Estimates, from a fitted model

# ML-estimated thermal conductivity [W/(m K)]; ML-estimated bulk modulus [gigapascals]; ML-estimated Debye temperature [K]; ML-estimated formation enthalpy [eV atom⁻¹]; ML-estimated Young modulus [gigapascals]
MgBeBi2Te5 | 0.81 34.1 180 -0.40 46.8
Eu6TiSe4O7 | 2.28 103 290 -2.9 107
TbCoSb | 2.17 97 280 -0.76 129
Zr3CuH12N2O10 | 2.06 58 470 -1.6 80
CoAgSe2 | 4.44 73 210 -0.29 62
CaC4O9 | 2.68 34.3 360 -1.8 38.8
La0.2Cs0.8Cu1.25As2 | 0.97 41.9 230 -0.46 61
CsZnBi (space group P4/nmm, tetragonal) | 1.22 20.1 130 -0.37 28.3
Ir0.92Co0.08O2 | 71 292 430 -0.9 249
La6Co6As17 | 4.03 102 320 -0.8 139
MgCO2 | 9.6 88 610 -2.1 121
CuCr1.1Sn0.9Se4 | 1.06 62 230 -0.53 69
Fe1.08Te0.89Se0.11 | 2.05 36.6 200 -0.17 52
RbMg0.98Ni0.02CO3F | 2.05 64 440 -2.5 87
Li2GdLuF8 | 3.58 80 360 -4.0 90
Sn0.31Pb0.69S | 0.70 44.5 200 -0.50 65